trigonal Tl₂Ga₄O₉ (P3c1) / ML-HSE06 / estimated band gap: 2.11 eV
triclinic Mg₂MnNiF₈ (P1̄) / ML-HSE06 / estimated band gap: 4.80 eV
rhombohedral CaTeS₂ (R3̄m) / ML-HSE06 / estimated band gap: 0.53 eV
monoclinic LiEuYS₃ (C2/m) / ML-HSE06 / estimated band gap: 1.05 eV